Within an ML model of the study of adsorption in HSE06+D4 (starting from r²SCAN's structures), the stannite Cu2MgS4Sn(321) surface is found to have a H adsorption energy (HSE06+D4) of -0.39 eV.
Within ML-RPBE, the CaGeNa2O4(100) surface (space group Pmn21, No. 31) is found to have a DFT-RPBE CO adsorption energy of -0.43 eV.
Within ML-RPBE, the Pd3Se4(01-15) surface (space group R-3m, No. 166) is found to have a DFT-RPBE OH adsorption energy of 0.83 eV.
the LiSr5Zn2(121) surface (space group Pbam, No. 55) was studied in ML-RPBE, where its ΔE_H (RPBE) equals -0.57 eV.
Within ML-DFT-r2SCAN, the C31Hf32(100) surface (space group Pm-3m, No. 221) is found to have a r2SCAN-calculated nitrogen adsorption energy ΔE_N of -1.65 eV.
the O4Sr5(001) surface (space group C2/m, No. 12) was studied in ML-BEEF-vdW, on RPBE's structures, where its H adsorption energy (BEEF-vdW) equals -0.81 eV.
the GaNiPt2(100) surface (space group Fmmm, No. 69) was studied in an ML model of the study of adsorption in HSE06+D4 (starting from r²SCAN's structures), where its H adsorption energy (HSE06+D4) equals -0.73 eV.
Within ML-BEEF-vdW, on RPBE's structures, the (0001) surface of In2Zr2Hg2C3 (space group R-3m) is found to have an O adsorption energy (BEEF-vdW) of 1.12 eV.
Within an ML model of the study of adsorption in HSE06+D4 (starting from r²SCAN+rVV10's structures), the (210) surface of Y2SiO5 (space group Pnma) is found to have a S adsorption energy (HSE06+D4) of 0.61 eV.
the AuGe(101) surface (space group P4/mmm, No. 123) was studied in ML-RPBE, where its DFT-RPBE CO adsorption energy equals -0.03 eV.
The (100) surface of ZrNb2O7 (space group C2/c) was studied in ML-DFT-r2SCAN, where its ΔE_OH* (r2SCAN) equals 1.77 eV.
The (010) surface of Sc3BiS2 (space group Immm) was studied in ML-RPBE, where its ΔE_H (RPBE) equals 0.19 eV.
the CaSr2Te4Y(10-1) surface (space group P2/m, No. 10) was studied in ML-RPBE, where its DFT-RPBE OH adsorption energy equals -1.27 eV.
Within ML-DFT-r2SCAN, the Au3Zr2(010) surface (space group Cmcm, No. 63) is found to have a ΔE_OH* (r2SCAN) of -1.58 eV.
the Se3Ti(110) surface (space group Fm-3m, No. 225) was studied in ML-DFT-r2SCAN, where its r2SCAN-calculated hydrogen adsorption energy ΔE_H equals 0.03 eV.
Within ML-RPBE, the Ba2Bi7Co6Sc15(112) surface (space group P4/mmm, No. 123) is found to have a DFT-RPBE COOH adsorption energy of -2.13 eV.
Within an ML model of the study of adsorption in HSE06+D4 (starting from r²SCAN's structures), the As2BaO8Sr2(001) surface (space group C2/m, No. 12) is found to have a HSE06-D4 adsorption energy of H2O of -0.86 eV.
Within ML-DFT-r2SCAN, the AgBiF6Sr(100) surface (space group P42nm, No. 102) is found to have a r2SCAN-calculated sulfur adsorption energy ΔE_S of 0.79 eV.
the InNi5Zr4(110) surface (space group P4/mmm, No. 123) was studied in an ML model of the study of adsorption in HSE06+D4 (starting from r²SCAN's structures), where its H adsorption energy (HSE06+D4) equals -1.09 eV.
Within an ML model of the study of adsorption in HSE06+D4 (starting from r²SCAN's structures), the Al4MgSSb4(11-20) surface (space group R3m, No. 160) is found to have a F adsorption energy (HSE06+D4) of -1.14 eV.
Within ML-RPBE, the Pd6Si2Sn(11-21) surface (space group P-6, No. 174) is found to have a ΔE_O (RPBE) of 0.33 eV.
The (112) surface of Cr7Ge3 (space group C2/m) was studied in ML-RPBE, where its ΔE_O (RPBE) equals -1.13 eV.
Within ML-RPBE, the (103) surface of Cd2N (space group P4/mmm) is found to have a ΔE_O (RPBE) of 1.15 eV.
the IrRh(0001) surface (space group P-6m2, No. 187) was studied in ML-DFT-r2SCAN, where its ΔE_CO* (r2SCAN) equals -2.24 eV.